# Machine-learning estimates (not first-principles results)

With ML-HSE06 + spin-orbit coupling, we obtain for the junction between InP and AlAs on a (001) GaAs substrate (remark: this method failed a lab check) a CBM of the second layer relative to the first layer of 0.30 eV.
Calculations on the junction between Al0.375In0.625Sb and Ga0.5625Al0.4375Sb on a (001) GaSb substrate with ML-HSE06 + spin-orbit coupling (remark: this method failed a lab check) yield a CBM of the second layer relative to the first layer of 0.11 eV.
Calculations on the junction between Ga0.5Al0.5As and Hg0.5Mg0.5S0.875Te0.125 on a (001) AlAs substrate with ML-HSE06 + spin-orbit coupling (remark: this method failed a lab check) yield a CBM of the second layer relative to the first layer of -1.08 eV.
With ML-HSE06 + spin-orbit coupling, we obtain for the junction between GaSb0.5625P0.4375 and Cd0.4375Hg0.5625S on a (001) InP substrate (remark: this method failed a lab check) a CBM of the second layer relative to the first layer of -1.11 eV.
Calculations on the junction between Al0.3125In0.6875P and Hg0.5Mg0.5S0.5625Se0.4375 on a (001) InP substrate with ML-HSE06 + spin-orbit coupling (remark: this method failed a lab check) yield a CBM of the second layer relative to the first layer of -0.77 eV.
Calculations on Hg0.625Mg0.375S0.8125Se0.1875/In0.5Al0.5As0.0625Sb0.9375 on GaSb(001) with ML-HSE06 + spin-orbit coupling (remark: this method failed a lab check) yield a CBM of the second layer relative to the first layer of 1.18 eV.
Calculations on the junction between In0.375Ga0.625As0.8125Sb0.1875 and Al0.125Ga0.875As0.6875Sb0.3125 on a (110) GaAs substrate with ML-HSE06 + spin-orbit coupling (remark: this method failed a lab check) yield a CBM of the second layer relative to the first layer of 0.39 eV.
Calculations on the junction between In0.6875Ga0.3125As0.4375P0.5625 and CdS on a (001) GaAs substrate with ML-HSE06 + spin-orbit coupling (remark: this method failed a lab check) yield a CBM of the second layer relative to the first layer of -0.30 eV.